formula & space group & functional & result \\
\hline
VO2 (vanadium(IV) oxide) & I4_1/a & ML-r²SCAN & average linear thermal expansion coefficient at 300 K 5.0 10⁻⁶/K \\
AcP (actinium phosphide) & Fm-3m & ML-r2SCAN, quasi-harmonic to first order & direction-averaged linear expansion coefficient αL(300 K) computed with the r2SCAN functional 9.1 10⁻⁶/K \\
MgMo4Rh2O14 & I4_1/a & ML-r2SCAN+U & average linear thermal expansion coefficient at 300 K 5.5 10⁻⁶/K \\
Sc3TaIn3GeN9 & R3 & ML-r²SCAN & average linear thermal expansion coefficient at 300 K 4.4 10⁻⁶/K \\
Rb2Bi(IO3)5 & Aem2 & ML-r²SCAN & average linear thermal expansion coefficient at 300 K 18.6 10⁻⁶/K \\
Rb16Te4Se3S & P2_1 & ML-r2SCAN+rVV10, quasi-harmonic to first order & direction-averaged linear expansion coefficient αL(300 K) computed with the r2SCAN functional 26.2 10⁻⁶/K \\
Mn2Co11Pt7 & P-1 & ML-r2SCAN, quasi-harmonic to first order & direction-averaged linear expansion coefficient αL(300 K) computed with the r2SCAN functional 11.2 10⁻⁶/K \\
NbNi6Mo6W2C4 & F-43m & ML-r2SCAN, quasi-harmonic to first order & direction-averaged linear expansion coefficient αL(300 K) computed with the r2SCAN functional 6.5 10⁻⁶/K \\
CaIrSi & Pnma & ML-r²SCAN & average linear thermal expansion coefficient at 300 K 10.2 10⁻⁶/K \\
Sm2HoTi12N18 & Cm & ML-r²SCAN & average linear thermal expansion coefficient at 300 K 8.0 10⁻⁶/K \\
SrReCo & Cmcm & ML-r2SCAN, quasi-harmonic to first order & direction-averaged linear expansion coefficient αL(300 K) computed with the r2SCAN functional 11.2 10⁻⁶/K \\
Ba3SrGa2Sb2O12 & P-1 & ML-r²SCAN & average linear thermal expansion coefficient at 300 K 9.4 10⁻⁶/K \\
Hf2N (dihafnium nitride) & I4_1/amd & ML-r2SCAN, quasi-harmonic to first order & direction-averaged linear expansion coefficient αL(300 K) computed with the r2SCAN functional 5.3 10⁻⁶/K \\
AcIn3S6 & P21/m & ML-r2SCAN+rVV10, quasi-harmonic to first order & direction-averaged linear expansion coefficient αL(300 K) computed with the r2SCAN functional 11.2 10⁻⁶/K \\
Nb5Ge9C10 & I4/mcm & ML-r²SCAN & average linear thermal expansion coefficient at 300 K 6.8 10⁻⁶/K \\
Sc9Si4 & C222 & ML-r²SCAN & average linear thermal expansion coefficient at 300 K 10.0 10⁻⁶/K \\
Nd2HfZn5GeN8 & P-1 & ML-r2SCAN+rVV10, quasi-harmonic to first order & direction-averaged linear expansion coefficient αL(300 K) computed with the r2SCAN functional 7.7 10⁻⁶/K \\
Rb2Y3BO4N2 & P2_1/c & ML-r²SCAN & average linear thermal expansion coefficient at 300 K 11.2 10⁻⁶/K \\
Cs2PdH6 & Fm-3m & ML-r2SCAN, quasi-harmonic to first order & direction-averaged linear expansion coefficient αL(300 K) computed with the r2SCAN functional 30.1 10⁻⁶/K \\
La2NdB3O9 & P-4 & ML-r2SCAN, quasi-harmonic to first order & direction-averaged linear expansion coefficient αL(300 K) computed with the r2SCAN functional 8.4 10⁻⁶/K \\
Y2Mg3P4 & R-3m & ML-r2SCAN+rVV10, quasi-harmonic to first order & direction-averaged linear expansion coefficient αL(300 K) computed with the r2SCAN functional 10.4 10⁻⁶/K \\
BaIn2Te2O9 & P-3 & ML-r2SCAN+U & average linear thermal expansion coefficient at 300 K 9.6 10⁻⁶/K \\
MgRuB & Fddd & ML-r²SCAN & average linear thermal expansion coefficient at 300 K 7.4 10⁻⁶/K \\
GeSiS4 & P-4m2 & ML-r2SCAN+rVV10 & average linear thermal expansion coefficient at 300 K 9.3 10⁻⁶/K \\